Machine-learning estimates, not calculations

With ML-predicted HSE06, we obtain for the N_O-Sc_Hf complex in monoclinic HfO2 a binding energy of the +5 complex of 1.49 eV.